ML-HSE06 hybrid DFT gives the (40-1) facet of Sr2PdIrO6 (strontium palladium iridium oxide) (No. 12) (from the bulk band edges) an ionization potential of 5.7 eV. ML-r2SCAN meta-GGA gives the (101) surface of Na5NiO2S (P4/mmm) (from the bulk band edges) an ionization potential of 2.4 eV. ML-r2SCAN+rVV10 gives the (210) surface of LiAgCl2 (Fd-3m) (from the bulk band edges) an ionization potential of 6.3 eV. ML-r2SCAN meta-GGA gives the (100) facet of Mg3Sc4Si6B2O24 (No. 198) (from the bulk band edges) an ionization potential of 7.6 eV. ML-HSE06 hybrid DFT predicts that the (100) surface of Gd2Te3 (Pnma) (from the bulk band edges) has an ionization potential of 5.3 eV. ML-r2SCAN+rVV10 predicts that the (01-12) surface of AgTaO3 (R-3c) (from the bulk band edges) has an ionization potential of 6.1 eV. ML-HSE06 hybrid DFT predicts that the (001) facet of MgSiN2 (No. 122) (from the bulk band edges) has an ionization potential of 6.7 eV. ML-HSE06 hybrid DFT gives the (10-10) surface of Ca3Pb4S7 (R3) (from the bulk band edges) an ionization potential of 5.2 eV. ML-r2SCAN meta-GGA gives the (31-1) facet of Ca2HfTiN4 (calcium hafnium titanium nitride) (No. 10) (from the bulk band edges) an ionization potential of 3.2 eV. ML-r2SCAN+rVV10 gives the (1-10) facet of Cs2CuGaAt6 (No. 2) (from the bulk band edges) an ionization potential of 4.9 eV. ML-HSE06 hybrid DFT predicts that the (001) facet of SrZnPF (No. 129) (from the bulk band edges) has an ionization potential of 4.1 eV. ML-HSE06 hybrid DFT gives the (01-1) surface of Y11MoF36 (P1) (from the bulk band edges) an ionization potential of 7.1 eV. ML-r2SCAN meta-GGA gives the (112) facet of Ga2AlAsS3 (No. 8) (from the bulk band edges) an ionization potential of 5.8 eV. ML-HSE06 hybrid DFT predicts that the (0001) facet of BiScWO6 (bismuth scandium tungsten oxide) (No. 163) (from the bulk band edges) has an ionization potential of 5.3 eV. ML-r2SCAN+rVV10 gives the (30-1) surface of As2S (C2) (from the bulk band edges) an ionization potential of 5.3 eV. ML-r2SCAN meta-GGA gives the (001) facet of Hf9Al7Bi5Sb2Pd6 (No. 82) (from the bulk band edges) an ionization potential of 4.4 eV. ML-HSE06 hybrid DFT predicts that the (151) surface of CsLa2AgSe4 (Cmcm) (from the bulk band edges) has an ionization potential of 5.0 eV. ML-r2SCAN+rVV10 gives the (110) facet of Fr2WS4 (francium tungsten sulfide) (No. 57) (from the bulk band edges) an ionization potential of 5.3 eV. ML-r2SCAN meta-GGA predicts that the (010) facet of C18H14O2 (No. 2) (from the bulk band edges) has an ionization potential of 5.2 eV. ML-HSE06 hybrid DFT predicts that the (001) facet of BePbN2 (beryllium lead nitride) (No. 122) (from the bulk band edges) has an ionization potential of 5.6 eV. ML-HSE06 hybrid DFT predicts that the (1-10) facet of Be5Al6O14 (beryllium aluminum oxide) (No. 1) (from the bulk band edges) has an ionization potential of 8.2 eV. ML-HSE06 hybrid DFT gives the (131) facet of CoNbF6 (cobalt niobium fluoride) (No. 65) (from the bulk band edges) an ionization potential of 6.2 eV. ML-HSE06 hybrid DFT predicts that the (-113) facet of MnCrSbF6 (No. 15) (from the bulk band edges) has an ionization potential of 5.6 eV. ML-HSE06 hybrid DFT predicts that the (102) facet of Bi2SO5 (No. 5) (from the bulk band edges) has an ionization potential of 6.2 eV. ML-HSE06 hybrid DFT gives the (112) surface of Sn3HgGeSe5 (C2/c) (from the bulk band edges) an ionization potential of 4.9 eV. ML-HSE06 hybrid DFT predicts that the (110) facet of Ba2MnGe2O7 (No. 113) (from the bulk band edges) has an ionization potential of 5.2 eV. ML-HSE06 hybrid DFT predicts that the (0001) facet of Be2(AlO3)F (No. 167) (from the bulk band edges) has an ionization potential of 11.0 eV. ML-HSE06 hybrid DFT predicts that the (001) surface of Ge4Te3Se (P2/c) (from the bulk band edges) has an ionization potential of 4.4 eV. ML-r2SCAN meta-GGA gives the (001) facet of CdSiN2 (No. 122) (from the bulk band edges) an ionization potential of 5.9 eV. ML-r2SCAN meta-GGA gives the (11-20) surface of HgAl2S2 (R-3m) (from the bulk band edges) an ionization potential of 5.6 eV. ML-r2SCAN meta-GGA predicts that the (001) facet of MgSiAs2 (No. 122) (from the bulk band edges) has an ionization potential of 5.6 eV. ML-r2SCAN meta-GGA gives the (001) surface of KO2 (Pnnm) (from the bulk band edges) an ionization potential of 3.6 eV.